# Learned estimates of DFT results

intermetallic ZrWRu6 [P-6m2] / ML-r2SCAN meta-GGA / plasma energy 4.89 eV
yttrium scandium silicide YScSi [I4/mmm] / ML-r2SCAN meta-GGA / plasma energy 2.28 eV
intermetallic Sc11Au4Cu9 [Cmcm] / ML-r2SCAN meta-GGA / plasma energy 2.94 eV
La10Si3Sn3N2 [P63/mcm] / ML-r2SCAN meta-GGA / plasma energy 1.25 eV
zirconium titanium nitride Zr3TiN5 [P-1] / ML-r2SCAN, from the Fermi surface / average plasma frequency 3.12 eV
SrIrSn2 [Cmcm] / ML-r2SCAN meta-GGA / plasma energy 4.00 eV
ScCrB3 [Cmcm] / ML-r2SCAN meta-GGA / plasma energy 2.26 eV
Ca2LaMgN [P4/mmm] / ML-r2SCAN+rVV10 / plasma energy 2.52 eV
Zr10Bi7 [P-31m] / ML-r2SCAN meta-GGA / plasma energy 2.16 eV
intermetallic ScPt6In5 [Cmmm] / ML-r2SCAN meta-GGA / plasma energy 5.55 eV
Sr5Mg2In [Pbam] / ML-r2SCAN meta-GGA / plasma energy 2.02 eV
sodium zirconium telluride NaZr3Te6 [P3m1] / ML-r2SCAN meta-GGA / intraband plasma energy at the r2SCAN level 2.26 eV